ML-r²SCAN predicts that CaWO$_{3}$F$_{2}$ [Fmm2, no. 42] has an ε$_{∞}$ of 2.95. ML-HSE06, on the structure from r2SCANh predicts that the strontium gallium arsenide Sr$_{5}$Ga$_{2}$As$_{6}$ [Pbam, no. 55] has an electronic contribution to the relative permittivity at the HSE06 level of 9.3. ML-r2SCAN+U and HSE06 predicts that the bismuth gallium fluoride BiGaF$_{6}$ [P$\bar{1}$, no. 2] has an ε$_{∞}$ of 2.55. ML-r2SCAN+U and HSE06 gives the potassium lithium manganese oxide K$_{2}$LiMnO$_{4}$ [C2/m, no. 12] an ε$_{∞}$ of 2.89. ML-HSE predicts that Fr$_{2}$Zr(PO$_{4}$)$_{2}$ [P$\bar{3}$m1, no. 164] has an ε$_{∞}$ of 2.75. ML-HSE gives the rubidium telluride Rb$_{2}$Te$_{3}$ [Cmc2$_{1}$, no. 36] an ε$_{∞}$ of 7.29. ML-r²SCAN predicts that La$_{3}$WO$_{6}$(ScO$_{3}$) [P$\bar{1}$, no. 2] has an ε$_{∞}$ of 4.63. ML-HSE predicts that La$_{2}$GeO$_{2}$S$_{3}$ [Pnma, no. 62] has an ε$_{∞}$ of 5.26. ML-HSE predicts that Zn$_{2}$P$_{2}$O$_{7}$ [C2/m, no. 12] has an ε$_{∞}$ of 2.93. ML-HSE predicts that the titanium vanadium oxide Ti$_{2}$V$_{2}$O$_{7}$ [P$\bar{1}$, no. 2] has an ε$_{∞}$ of 5.34. ML-r²SCAN gives NdSnPO [R$\bar{3}$m, no. 166] an ε$_{∞}$ of 9.1. ML-HSE gives GePN$_{3}$ [P2$_{1}$, no. 4] an ε$_{∞}$ of 4.10.